Estimated by a model fitted to DFT

| Formula | Space group | Case | Theory | Remark | Result |
|---|---|---|---|---|---|
| sapphire (Al2O3) | - | Hf substituting for Al complexed with Be substituting for Al (HfAl–BeAl) | ML-estimated DFT-HSE06 | shallow levels aren't counted | charge-state transition level (0/1−) referenced to the VBM 7.21 eV |
| monoclinic ZrO2 | P21/c | Mg on Zr's site next to W on Zr's site | ML-estimated DFT-HSE06 | shallow levels aren't counted | charge-state transition level (2+/0) referenced to the VBM 0.98 eV |
| wurtzite AlN | P63mc | Ga on N's site next to Mn on Al's site | ML-estimated DFT-HSE06 | shallow levels aren't counted | charge-state transition level (0/1−) referenced to the VBM 3.26 eV |
| cubic In2O3 | - | P substituting for O complexed with Li substituting for In (PO–LiIn) | ML-estimated DFT-HSE06 | shallow levels aren't counted | charge-state transition level (4+/3+) referenced to the VBM 1.45 eV |
| cubic GaP | - | O substituting for P complexed with F substituting for P (OP–FP) | ML-predicted DFT-HSE06 | shallow levels aren't counted | charge-state transition level (0/1−) referenced to the VBM 1.56 eV |
| monoclinic HfO2 | P21/c | Mo substituting for Hf complexed with I substituting for O (MoHf–IO) | ML-predicted DFT-HSE06 | shallow levels aren't counted | charge-state transition level (7+/5+) referenced to the VBM 0.08 eV |
| wurtzite ZnO | P63mc | Re substituting for Zn complexed with Cu substituting for Zn (ReZn–CuZn) | estimated DFT-HSE06 | shallow levels aren't counted | charge-state transition level (3+/2+) referenced to the VBM 1.05 eV |
| rutile SnO2 | P42/mnm | Cd on Sn's site next to Zn on Sn's site | estimated DFT-HSE06 | shallow levels aren't counted | charge-state transition level (3−/4−) referenced to the VBM 2.49 eV |
| 2H-MoS2 | P63/mmc | Y substituting for Mo complexed with Hf substituting for Mo (YMo–HfMo) | ML-predicted DFT-HSE06 | shallow levels aren't counted | charge-state transition level (2−/3−) referenced to the VBM 1.15 eV |
| beta-Ga2O3 | - | Sn substituting for Ga complexed with Mo substituting for Ga (SnGa–MoGa) | ML-DFT-HSE06 | shallow levels aren't counted | charge-state transition level (2+/1+) referenced to the VBM 2.8 eV |
| sphalerite (ZnS) | - | O in an interstitial position complexed with Se substituting for S (O_i–Se_S) | ML-DFT-HSE06 | shallow levels aren't counted | charge-state transition level (2+/1+) referenced to the VBM 0.07 eV |
| zircon-type HfSiO4 | - | Zr substituting for Hf complexed with Cu substituting for Hf (ZrHf–CuHf) | ML-predicted DFT-HSE06 | shallow levels aren't counted | charge-state transition level (0/1−) referenced to the VBM 0.82 eV |
| wurtzite GaN | P63mc | Nb on Ga's site next to Zn on Ga's site | estimated DFT-HSE06 | shallow levels aren't counted | charge-state transition level (1+/0) referenced to the VBM 2.55 eV |
| zinc-blende Si0.5Ge0.5 | - | Co in an interstitial position complexed with Sb substituting for Si (Co_i–Sb_Si), an ordered alloy | ML-DFT-HSE06 | shallow levels aren't counted | charge-state transition level (1+/0) referenced to the VBM 0.91 eV |
| ordered Hf0.5Zr0.5O2 | Pc | S substituting for O complexed with I substituting for O (SO–IO), an ordered alloy | ML-DFT-HSE06 | shallow levels aren't counted | charge-state transition level (7+/5+) referenced to the VBM 0.76 eV |
| diamond cubic Si | - | Li in an interstitial position complexed with P on a lattice site (Li_i–P_Si) | ML-estimated DFT-HSE06 | shallow levels aren't counted | charge-state transition level (2+/0) referenced to the VBM 0.87 eV |
| bixbyite Y2O3 | - | vanadium in an interstitial position complexed with Zn substituting for Y | ML-estimated DFT-HSE06 | shallow levels aren't counted | charge-state transition level (1+/0) referenced to the VBM 3.63 eV |
| Si2N2O | Cmc21 | Ta substituting for Si complexed with Hf substituting for Si (TaSi–HfSi) | ML-estimated DFT-HSE06 | shallow levels aren't counted | charge-state transition level (0/1−) referenced to the VBM 4.55 eV |
| 4H-SiC | P63mc | Sn on C's site next to vanadium (V, which isn't a vacancy) on Si's site | surrogate DFT-HSE06 | shallow levels aren't counted | charge-state transition level (2+/1+) referenced to the VBM 0.32 eV |
| cubic GaAs | - | H in an interstitial position complexed with Li substituting for Ga (H_i–Li_Ga) | ML-estimated DFT-HSE06 | shallow levels aren't counted | charge-state transition level (0/1−) referenced to the VBM 0.02 eV |
| zinc-blende CdTe | - | As substituting for Te complexed with Ag substituting for Cd (AsTe–AgCd) | ML-estimated DFT-HSE06 | shallow levels aren't counted | charge-state transition level (1−/2−) referenced to the VBM 0.69 eV |
| hexagonal La2O3 | - | Mn substituting for La complexed with a La-on-O antisite (MnLa–LaO) | ML-estimated DFT-HSE06 | shallow levels aren't counted | charge-state transition level (5+/4+) referenced to the VBM 1.79 eV |
| C | Fd-3m | S on C's site next to Sc on C's site | surrogate DFT-HSE06 | shallow levels aren't counted | charge-state transition level (1+/0) referenced to the VBM 3.96 eV |
| MgO | Fm-3m | Na on Mg's site next to Zr on Mg's site | ML-DFT-HSE06 | shallow levels aren't counted | charge-state transition level (0/1−) referenced to the VBM 5.96 eV |
| α-quartz SiO2 | P3221 | vanadium in an interstitial position complexed with Hf substituting for Si | ML-predicted DFT-HSE06 | shallow levels aren't counted | charge-state transition level (2+/1+) referenced to the VBM 3.07 eV |
| zinc-blende ZnSe | - | Ni in an interstitial position complexed with Mg substituting for Zn (Ni_i–Mg_Zn) | ML-DFT-HSE06 | shallow levels aren't counted | charge-state transition level (2+/1+) referenced to the VBM 0.43 eV |
| anatase TiO2 | I41/amd | As on O's site next to Sr on Ti's site | ML-DFT-HSE06 | shallow levels aren't counted | charge-state transition level (1+/0) referenced to the VBM 2.63 eV |
| β-Si3N4 | P63/m | P on Si's site next to Zr on Si's site | ML-DFT-HSE06 | shallow levels aren't counted | charge-state transition level (2−/3−) referenced to the VBM 5 eV |
| 2H-WS2 | - | Mn in an interstitial position complexed with Si substituting for W (Mn_i–Si_W) | ML-predicted DFT-HSE06 | shallow levels aren't counted | charge-state transition level (1+/0) referenced to the VBM 0.07 eV |
| cubic BAs | F-43m | H in an interstitial position complexed with N substituting for As (H_i–N_As) | ML-predicted DFT-HSE06 | shallow levels aren't counted | charge-state transition level (1+/0) referenced to the VBM 0.44 eV |
| ZnGaInO4 | P2/m | Sb substituting for In complexed with K substituting for In (SbIn–KIn), an ordered alloy | ML-predicted DFT-HSE06 | shallow levels aren't counted | charge-state transition level (1+/0) referenced to the VBM 0.51 eV |
| α-quartz GeO2 | P3121 | Cd on Ge's site next to interstitial Ni | ML-DFT-HSE06 | shallow levels aren't counted | charge-state transition level (2+/1+) referenced to the VBM 0.41 eV |